Properties predicted by machine learning (not first-principles results).

We ran ML-r²SCAN on Ca₄Zr₆Fe₆Mo₃O₃₄ [R-3m] and found that its high-frequency relative permittivity is 5.32. We ran ML-r²SCAN+U on Tl₄Cr₂O₇ [C2] and found that its electron band mass is 3.5 m_e. When the (100) Ca₅GeP₂ surface [P2₁/m] is calculated with ML-r²SCAN+rVV10, the surface energy σ is 0.75 J/m². When ZnIrSbTe₂ [Pca2₁] is calculated with ML-r²SCAN+rVV10, the estimated band-gap energy is 0.89 eV. We ran ML-HSE06 on Li2ScMgPbTc [R3m] and found that its estimated band-gap energy is 0.17 eV. When trigonal GeO₂ (10-10) covered by C49 ZrSi₂ (010) is calculated with ML-r²SCAN+rVV10 with HSE06 band edges (remark: this method failed a lab check), the Schottky barrier height for electrons is 0.80 eV. When Cs₂Cd₃SnSb₄ [C222] is calculated with ML-HSE06, the estimated band-gap energy is 0.11 eV. We ran ML-r²SCAN+rVV10 with HSE06 band edges on Pnma PtSi(101) on I-42d CuGaS2(110) (remark: this method failed a lab check) and found that its Schottky barrier height for electrons is 1.20 eV.